crystal, space group, case, method, surface energy γ [J/m²]
orthorhombic Mg5NaO30Ti12, "Amm2, No. 38", (100) slab, ML-r2SCAN, 0.89
rhombohedral HfPd2Y, "R-3m, No. 166", (01-15) slab, ML-r2SCAN, 1.39
Sc2Ga2Co5Sb, P2/m, (10-1) surface, ML-r2SCAN, 1.55
cubic PtSnZn6, "Pm-3, No. 200", (221) slab, ML-r2SCAN, 0.82
rhombohedral GaGeTe (gallium germanium telluride), "R-3m, No. 166", (0001) slab, ML-r²SCAN+rVV10, 0.12
monoclinic NiCr2O4 (nickel chromite), "C2/m, No. 12", (310) slab, ML-r2SCAN, 1.59
NiBe3, P3m1, (01-11) surface, ML-r2SCAN, 2.40
monoclinic CoLa2Si, "P2_1/m, No. 11", (100) slab, ML-r2SCAN, 0.71
triclinic Ge2Na3S8Sc7, "P-1, No. 2", (10-1) slab, ML-r2SCAN, 0.55
MgHf2N3, Immm, (011) surface, ML-r2SCAN, 1.95
rhombohedral H2O5Sc10Sr3, "R-3m, No. 166", (11-20) slab, ML-r2SCAN, 0.83
orthorhombic BaPdSr2, "Cmcm, No. 63", (170) slab, ML-r²SCAN+rVV10, 0.43
HoO(OH), P21/m, (001) surface, ML-r2SCAN, 0.49
Sc4N2As, Cmcm, (112) surface, ML-r2SCAN, 1.31
triclinic AuBr2S2Se4, "P-1, No. 2", (01-1) slab, ML-r²SCAN+rVV10, 0.19
cubic CdGeMg, "F-43m, No. 216", (100) slab, ML-r2SCAN, 0.78
tetragonal CdMg2S4Si, "I-42m, No. 121", (321) slab, ML-r²SCAN+rVV10, 0.63
trigonal BaCd2Sb2, "P-3m1, No. 164", (10-11) slab, ML-r²SCAN+rVV10, 0.47
monoclinic Ge2Sb4Sr3, "Cc, No. 9", (33-1) slab, ML-r2SCAN, 0.49
γ-pentaniobium trisilicide, -, (11-22) slab, ML-r2SCAN, 2.21
hexagonal Cu3IrK, "P6_3/mmc, No. 194", (11-22) slab, ML-r2SCAN, 0.82
orthorhombic Ge5N2Nb3Ta2, "Fmm2, No. 42", (010) slab, ML-r2SCAN, 1.44
rhombohedral BaOPPr, "R-3m, No. 166", (10-14) slab, ML-r2SCAN, 0.49
orthorhombic AuB3Nb2, "Cmcm, No. 63", (130) slab, ML-r2SCAN, 2.17